| compound | method | remark | static dielectric constant ε0 |
|---|---|---|---|
| amorphous H25C30Zr18O27 at 2.289 g/cm³ | ML-r²SCAN | a learned potential made the glass | 15 |
| glassy GeSeS (atomic ratio Ge:Se:S = 47:44:9) | ML-r²SCAN | a learned potential made the glass | 18 |
| glassy Ba–Mg–O–N (40.8 at.% Ba, 14.3 at.% Mg, 24.2 at.% O and 20.6 at.% N) | ML-r²SCAN | a learned potential made the glass | 19 |
| amorphous Hf69Pt31 oxynitride with 50% N | ML-r²SCAN | a learned potential made the glass | 24 |
| glassy AlTe (atomic ratio Al:Te = 23:77) | ML-r²SCAN | a learned potential made the glass | 20 |
| glassy Zn–W–Si–Mg–O (17.7 at.% Zn, 8.3 at.% W, 8.3 at.% Si, 3.4 at.% Mg and 62.4 at.% O) | ML-r²SCAN | a learned potential made the glass | 10 |
| glassy Pb–Ti–O (25.5 at.% Pb, 16.3 at.% Ti and 58.2 at.% O) | ML-r²SCAN | a learned potential made the glass | 24 |
| amorphous Si68In18Sr14 oxide | ML-r²SCAN | a learned potential made the glass | 7.0 |
| amorphous Si72Na28 oxide | ML-r²SCAN | a learned potential made the glass | 5.1 |
| amorphous Ge61Te39 | ML-r²SCAN | a learned potential made the glass | 28 |
| glassy Ti–Zr–W–O (26.3 at.% Ti, 3.6 at.% Zr, 2.6 at.% W and 67.5 at.% O) | ML-r²SCAN | a learned potential made the glass | 29 |
| glassy La–Ti–O (29 at.% La, 9.2 at.% Ti and 61.8 at.% O) | ML-r²SCAN | a learned potential made the glass | 25 |
| amorphous Y61Zr18B13Hf8 oxide | ML-r²SCAN | a learned potential made the glass | 18 |
| glassy Te–Si–Y–O (19.6 at.% Te, 8.3 at.% Si, 6.5 at.% Y and 65.6 at.% O) | ML-r²SCAN | a learned potential made the glass | 14 |
| amorphous Ta76N24 oxynitride with 50% N | ML-r²SCAN | a learned potential made the glass | 25 |
| glassy In–Zn–Sn–O (22.8 at.% In, 8.8 at.% Zn, 8.4 at.% Sn and 59.9 at.% O) | ML-r²SCAN | a learned potential made the glass | 16 |
| amorphous Si21In20La59 | ML-r²SCAN | a learned potential made the glass | 22 |
| glassy SiN:H (49 at.% Si, 34 at.% N and 17 at.% H, density 2.312 g/cm³) | ML-r²SCAN | a learned potential made the glass | 9 |
| glassy Sn–Zn–O (29.3 at.% Sn, 6 at.% Zn and 64.7 at.% O) | ML-r²SCAN | a learned potential made the glass | 15 |
| glassy Hf–Sn–Na–O (20.6 at.% Hf, 11.7 at.% Sn, 2.1 at.% Na and 65.6 at.% O) | ML-r²SCAN | a learned potential made the glass | 17 |
| glassy La–Si–Sr–O (18.5 at.% La, 17 at.% Si, 1.5 at.% Sr and 63.1 at.% O) | ML-r²SCAN | a learned potential made the glass | 15 |
| glassy Si–Al–Ba–O–N (20.9 at.% Si, 12.2 at.% Al, 10.5 at.% Ba, 28.2 at.% O and 28.2 at.% N) | ML-r²SCAN | a learned potential made the glass | 10 |
| glassy Si–Zr–O–N (28.8 at.% Si, 6.3 at.% Zr, 54.5 at.% O and 10.4 at.% N) | ML-r²SCAN | a learned potential made the glass | 6.3 |
| amorphous Zn47In43Ag10 oxide | ML-r²SCAN | a learned potential made the glass | 15 |
| glassy Si–Mg–Zr–O (19.9 at.% Si, 12.8 at.% Mg, 4.9 at.% Zr and 62.4 at.% O) | ML-r²SCAN | a learned potential made the glass | 8 |
| amorphous In54Zn38Zr8 oxide | ML-r²SCAN | a learned potential made the glass | 16 |
| glassy Zn–Ge–Ti–O (22 at.% Zn, 13.4 at.% Ge, 5.3 at.% Ti and 59.3 at.% O) | ML-r²SCAN | a learned potential made the glass | 13 |
| glassy Hf–K–Si–O (20.9 at.% Hf, 10.9 at.% K, 7 at.% Si and 61.2 at.% O) | ML-r²SCAN | a learned potential made the glass | 12 |
| amorphous Si95Ir5 oxide | ML-r²SCAN | a learned potential made the glass | 3.9 |
| glassy SiCO (atomic ratio Si:C:O = 52:38:10, density 2.821 g/cm³) | ML-r²SCAN | a learned potential made the glass | 13 |
| glassy GeSbSe (atomic ratio Ge:Sb:Se = 17:37:46) | ML-r²SCAN | a learned potential made the glass | 25 |
| glassy Si–La–Zr–O–N (19.2 at.% Si, 9.8 at.% La, 7.2 at.% Zr, 56.1 at.% O and 7.7 at.% N) | ML-r²SCAN | a learned potential made the glass | 13 |